# ML estimates for known or invented materials (not first-principles results)

orthorhombic MgN2O2F4 (Pmmn, no. 59)
functional: ML-r2SCAN+rVV10
estimated VBM–CBM gap: 1.77 eV

orthorhombic Mg2ZrO5 (Pbam, no. 55)
functional: ML-r2SCAN+U
estimated VBM–CBM gap: 3.59 eV

triclinic Rb3GePSe7 (P-1, no. 2)
functional: ML-r2SCAN+rVV10
estimated VBM–CBM gap: 1.84 eV

orthorhombic Li6MgO4 (Cmcm, no. 63)
functional: ML-r2SCAN meta-GGA
estimated VBM–CBM gap: 5.19 eV

cubic Lu25FeMn40 (P23, no. 195)
functional: ML-r2SCAN+U
estimated VBM–CBM gap: 0.00 eV

orthorhombic Ga5Ge2 (Cmce, no. 64)
functional: ML-r2SCAN meta-GGA
estimated VBM–CBM gap: 0.00 eV

triclinic Ca2GaO3I (P1, no. 1)
functional: ML-r2SCAN+rVV10
estimated VBM–CBM gap: 3.67 eV

In8CuGa2 (C2/m)
functional: ML-r2SCAN meta-GGA
estimated VBM–CBM gap: 0.00 eV